Estimated by a model fitted to DFT

- LiTaO3 (R3c), Au migration by the interstitial mechanism, rhombohedral, charge -1: ML-HSE06 migration barrier 1.18 eV
- rutile germanium(IV) oxide (P4$_{2}$/mnm, tetragonal), iron-nitrogen pair (Fe$_{i}$–N$_{i}$): surrogate HSE06 pair binding energy (E$_{F}$ at the CBM, energy cost of separating the pair) 1.29 eV